Estimates, from a fitted model

MnSiC2 [Pna21] has an ML-estimated band gap of approximately 1.7 eV.
Sb2FeSe4 / ML-estimated band gap E_g / 1.17 eV
Similarly, the ML-estimated band gap of La3Mo(ClO2)3 is 3.53 electron-volts.
Likewise, BaOF possesses an ML-estimated bandgap of 3.9 electron-volts.